All results below come from a machine-learned surrogate that estimates what the named method would give; none is a calculation or measurement. Some random noise has been added.

Note on a single Zn interstitial at the interface between Zn and Ge(001) (remark: an idealized interface): segregation energy per atom (most stable interface position minus a position inside the semiconductor) with ML-estimated r2SCAN is about -1.93 eV.
Based on ML-estimated r2SCAN, the interfacial segregation energy for a substitutional Al atom placed at the AuSn-on-Si(001) interface (remark: an idealized interface) is estimated at -1.20 eV.
For the Ti_i defect in the interfacial region of Mo3Ga/Si(001) (remark: an idealized interface), the interface segregation energy (lowest-energy interface site minus semiconductor bulk site) at the ML-estimated r2SCAN level of theory is about -2.9 eV.
Note that the ML-estimated r2SCAN best-site segregation energy for a single Se atom replacing Ge at the interface that Ge(111) forms with MoSi2 (remark: an idealized interface) is -1.98 eV.
Question: For an interstitial vanadium atom at the buried interface of EuSi2-covered Si(110) (remark: an idealized interface), what is the interface segregation energy in ML-estimated r2SCAN? Answer: about -2.2 eV.
For substitutional C on the Si site at the plane of contact between V and Si(110) (remark: an idealized interface), the segregation energy (best interface site versus semiconductor bulk, negative values favour pile-up) at the ML-estimated r2SCAN level of theory is -1.75 eV.
We report the ML-estimated r2SCAN interface segregation energy (referenced to the dopant inside the semiconductor, negative if the best interface site attracts it) for the N interstitial where TaGe2 (CrSi2 type) meets Si(001) (remark: an idealized interface) as -2.1 eV.
Our ML-estimated r2SCAN estimate of the segregation energy (minimum dopant energy over interface sites minus its energy within the semiconductor) for a single In atom replacing Si at the IrGa/Si(111) interface (remark: an idealized interface) is -0.81 eV.
